Estimates, from a fitted model

compound | ML-estimated fundamental gap [eV]
B4Ca2O10Sr2 (P2_1/c) | 6.2
LiAlB13.9O0.1 | 1.8
NaBi3(FO2)2 | 3.3
Bi0.03La1.97O3 | 5.2
Ge0.38Sn0.62S | 1.3
SbSe0.98S0.02Br | 1.9
KYZnS3 | 3.3
LaOCl0.74Br0.26 | 5.5
Li2CeP2S7 | 2.3
DyMgAgP2 (P3m1) | 1.1
Mg2Ge0.85Si0.15 | 0.70
K2MgGeSe4 | 2.7
H8C5S1.6Te0.4 | 2.5
PrZnP0.1As0.9O | 1.8
ScSI0.97Br0.03 | 2.5
DySb2ScO8 (I4_1/amd) | 4.1